Surrogate-model predictions

surrogate r2SCAN+rVV10 run on Cmcm NiB(110) on C2/m Al2O3(100) (remark: this method failed a lab check: work of separation) finished: interface separation energy = 0.88 J m⁻²
surrogate r2SCAN+rVV10 run on DyH2(110) [Fm-3m] on top of CsF(110) [Fm-3m] (remark: this method failed a lab check: work of separation) finished: interface separation energy = 0.54 J m⁻²
surrogate r2SCAN+rVV10 run on TiRu(100) [Pm-3m] on top of PbF4(001) [I4/mmm] (remark: this method failed a lab check: work of separation) finished: interface separation energy = 8.01 J m⁻²
surrogate r2SCAN+rVV10 run on NbAs2(001) [C2/m] on top of BiVO4(010) [C2/c] (remark: this method failed a lab check: work of separation) finished: interface separation energy = 1.91 J m⁻²
surrogate r2SCAN+rVV10 run on Ta(110) [Im-3m] on top of TiRu(100) [Pm-3m] finished: interface separation energy = 5.24 J m⁻²
surrogate r2SCAN+rVV10 run on Ni(001)/Mo2C(110) (remark: this method has passed no lab check, and failed one on pairs that react) finished: work of interfacial separation per unit area = 4.23 J m⁻²
surrogate r2SCAN+rVV10 run on YRh2(110) [Fd-3m] on top of HfZrO4(102) [P2_1] [ferroelectric hafnia (210)] (remark: this method failed a lab check: work of separation) finished: interface separation energy = 1.97 J m⁻²
surrogate r2SCAN+rVV10 run on Ta3B2(100) [P4/mbm] on top of AuSn(10-10) [P6_3/mmc] finished: interface separation energy = 2.73 J m⁻²